Surrogate-model predictions

P42/mnm IrO2(110) on C2/m Ni3Sn4(001) was studied in ML-predicted r2SCAN+rVV10, where its work of separation equals 2.36 J/m².

Within ML-predicted r2SCAN+rVV10, Fm-3m Co(111) on P4/nmm BiOI(001) (remark: this method failed a lab check: work of separation) is found to have a work of separation of 0.64 J/m².

Within ML-predicted r2SCAN+rVV10, hexagonal AuSn(10-10) deposited on hexagonal Nd(0001) is found to have a work of separation of 2.41 J/m².

Within ML-predicted r2SCAN+rVV10, TiAl(101) on top of Si-ended W5Si3(110) (remark: this method has passed no lab check, and failed one on pairs that react) is found to have a work of separation of 3.33 J/m².

Within ML-predicted r2SCAN+rVV10, Im-3m Nb(111) on R-3m RbLuSe2(10-14) (remark: this method failed a lab check: work of separation) is found to have a work of separation of 1.25 J/m².

cubic SrMg(100) deposited on tetragonal MnO2(100) was studied in ML-predicted r2SCAN+rVV10 (remark: this method failed a lab check: work of separation), where its work of separation equals 3.37 J/m².

Within ML-predicted r2SCAN+rVV10, monoclinic Ir4Si5(001) deposited on SnSe(010) (Cmcm) (remark: this method failed a lab check: work of separation) is found to have a work of separation of 1.03 J/m².

Tl(0001) on top of quartz-structured GeO2(0001) was studied in ML-predicted r2SCAN+rVV10 (remark: this method failed a lab check: a work of adhesion's change between two substrates), where its work of separation equals 0.47 J/m².

CsCl-type ErMg(110) deposited on cubic Ba3SnO(110) was studied in ML-predicted r2SCAN+rVV10, where its work of separation equals 0.91 J/m².

Within ML-predicted r2SCAN+rVV10, Fe(110) on top of Pd2Si(0001) (remark: this method has passed no lab check, and failed one on pairs that react) is found to have a work of separation of 3.45 J/m².

monoclinic MgWO4(110) deposited on rhombohedral Ba3W2O9(01-12) was studied in ML-predicted r2SCAN+rVV10, where its work of separation equals 0.77 J/m².

cubic Ba3SnO(100) deposited on tetragonal Zr5Te4(110) was studied in ML-predicted r2SCAN+rVV10, where its work of separation equals 1.12 J/m².

Within ML-predicted r2SCAN+rVV10, hexagonal YGa2(10-11) deposited on face-centered cubic Al(110) is found to have a work of separation of 1.87 J/m².

Within ML-predicted r2SCAN+rVV10, hexagonal K3Sb(0001) deposited on rhombohedral RbDyO2(0001) is found to have a work of separation of 0.58 J/m².

cubic SrHg(100) deposited on cubic Na2S(111) was studied in ML-predicted r2SCAN+rVV10 (remark: this method failed a lab check: work of separation), where its work of separation equals 0.48 J/m².

Within ML-predicted r2SCAN+rVV10, tetragonal Pt2Si(100) deposited on hexagonal TiB2(10-12) is found to have a work of separation of 3.76 J/m².